Estimated by a model fitted to DFT

ML-estimated HSE06 predicts that a vanadium interstitial defect paired with a nickel interstitial defect in ceria (CeO₂) (Fm-3m, cubic) has an association energy (Niᵢ[0] + vanadiumᵢ[2+] → (Niᵢ-vanadiumᵢ)[2+], positive means attraction) of 0.51 eV.
ML-predicted HSE06 gives Fe_Ga–Al_Ga in GaP (gallium phosphide) an association energy (Al_Ga[0] + Fe_Ga[-] → (Al_Ga-Fe_Ga)[-], positive means attraction) of 0.04 eV.
surrogate HSE06 predicts that Y_Ga–P_Ga in GaN (gallium nitride) has an association energy (P_Ga[0] + Y_Ga[0] → (P_Ga-Y_Ga)[0], positive means attraction) of 0.54 eV.
ML-estimated HSE06 gives V_Al–La_Al in theta-alumina an association energy (La_Al[0] + V_Al[3-] → (La_Al-V_Al)[3-], positive means attraction) of 0.64 eV.
ML-predicted HSE06 gives Y_Si–Li_Si in α-quartz silica an association energy (Li_Si[2-] + Y_Si[-] → (Li_Si-Y_Si)[3-], positive means attraction) of -0.49 eV.
ML-predicted HSE06 gives Sn on Ga's site next to interstitial K in zinc-blende GaAs (F-43m) an association energy (Sn_Ga[+] + Kᵢ[+] → (Sn_Ga-Kᵢ)[2+], positive means attraction) of -0.28 eV.
ML-HSE06 gives S_Si–Cu_C in 4H-silicon carbide an association energy (Cu_C[0] + S_Si[2+] → (Cu_C-S_Si)[2+], positive means attraction) of 1.66 eV.
ML-HSE06 gives W_Zr–As_Hf in monoclinic HfZrO₄ (HZO) (Pc, monoclinic) (an ordered alloy) an association energy (As_Hf[3-] + W_Zr[2-] → (As_Hf-W_Zr)[5-], positive means attraction) of -0.09 eV.
estimated HSE06 predicts that a vanadium interstitial defect paired with an oxygen vacancy in β-gallium oxide has an association energy (neutral pair from neutral constituents, positive means attraction) of 0.69 eV.
estimated HSE06 gives V_In–Lu_In in InP (indium phosphide) an association energy (Lu_In[0] + V_In[3-] → (Lu_In-V_In)[3-], positive means attraction) of 0.1 eV.
ML-HSE06 predicts that Naᵢ–Fᵢ in ZnO (zinc oxide) has an association energy (Fᵢ[0] + Naᵢ[+] → (Fᵢ-Naᵢ)[+], positive means attraction) of 0.37 eV.
ML-predicted HSE06 gives Mnᵢ–Lu_In in bixbyite indium oxide (Ia-3, cubic) an association energy (Lu_In[0] + Mnᵢ[4+] → (Lu_In-Mnᵢ)[4+], positive means attraction) of 0.01 eV.